Estimates from a network trained on simulations for possibly hypothetical materials (not first-principles results).

When SrSb2 (space group I4/mmm) is calculated with ML-DFT-r2SCAN, the ρ0λ product is 27 ×10⁻¹⁶ Ω m².